# Surrogate-model predictions for real and hypothetical materials (not simulated directly)

[ML-r2SCAN+rVV10 with HSE06 band edges] F-43m GaAs(110) with a P-3m1 SrMg2Sb2(10-11) overlayer: valence band step from the substrate to the film = 0.4 eV